However they are worded, all statements below give machine-learned estimates of the named method's results, not calculations or measurements. Some random noise has been added.

ML-predicted HSE06 | Mg substituting for Si directly beside a single Br atom replacing Si in SiGe, ordered as zinc blende (the real alloy is random) | neutral-state binding energy | 1.72 eV
At the ML-predicted HSE06 level, the neutral-state binding energy for the Cl-on-Si substitution and Co at an interstitial site in adjacent positions in the silicon lattice is about 2.22 eV.
For the 1NN complex of the Pd_Si substitutional defect with a single Hf atom replacing Ge in SiGe, ordered as zinc blende (the real alloy is random), the binding energy (cost of moving the two defects far apart, all species neutral) expected from ML-predicted HSE06 is 2.3 eV.
This section concerns an extra Fe atom between lattice sites held at a complex of one vacancy and two S on adjoining lattice sites in silicon, whose capture energy (drop in energy on adding one neutral interstitial to the neutral cluster) in ML-predicted HSE06 is 2.3 eV.
The ML-predicted HSE06 value of the neutral-state binding energy for a defect pair in SiGe, ordered as zinc blende (the real alloy is random) with the Si vacancy next to Se on the Si sublattice is 2.4 eV.
The ML-predicted HSE06 data give the interstitial trapping energy (energy before capture minus energy after, neutral charge states throughout) for a complex of one vacancy and two P on adjoining lattice sites in germanium after capturing the Cr_i defect as 3.5 eV.
Q: What is the ML-predicted HSE06 binding energy (energy released when two neutral defects form a neutral pair) for Sb on the Si sublattice as a nearest neighbour of interstitial S in silicon? A: 1.09 eV.
ML-predicted HSE06 predicts the association energy (energy released on pairing, with all species neutral) for germanium containing Cu occupying one Ge site and a single S atom replacing Ge as nearest neighbours to be 2.1 eV.
[ML-predicted HSE06] The binding energy (separated minus paired, all defects neutral) for a single vanadium atom replacing Si and the Sr_Si substitutional defect side by side in silicon is 3.2 eV.
The short answer is that the ML-predicted HSE06 complex binding energy (sum of the two neutral formation energies minus that of the neutral pair) for the B-on-Si substitution directly beside a single B atom replacing Si in SiGe is 0.2 eV.
For the 1NN complex of the As-on-Ge substitution with one Cr atom in place of a host Si atom in SiGe, ordered as zinc blende (the real alloy is random), the binding energy (cost of moving the two defects far apart, all species neutral) at the ML-predicted HSE06 level of theory is 1.88 eV.
In the case of a single Pt atom replacing Ge next to Hf at a site normally held by Ge in germanium, the binding energy (separated minus paired, all defects neutral) from ML-predicted HSE06 is 1.4 eV.
Note on W on the Si sublattice next to an interstitial Cu atom in Si (Fd-3m): complex binding energy (sum of the two neutral formation energies minus that of the neutral pair) with ML-predicted HSE06 is about 1.8 eV.
What does ML-predicted HSE06 give for the defect-pair binding energy (all species neutral, positive for attraction) of the first-neighbour pair formed by Ni substituting for Ge and a single La atom replacing Ge in SiGe? about 1.6 eV.
Based on ML-predicted HSE06, the pairing energy (isolated neutral defects minus neutral pair, positive if bound) for substitutional S on the Ge site with a single Y atom replacing Si as its nearest neighbour in SiGe (F-43m) is estimated at 3.1 eV.
With the ML-predicted HSE06 functional, the total binding energy for the GaC3V complex in Ge (Fd-3m) (remark: all defects neutral) works out to 0.7 eV.
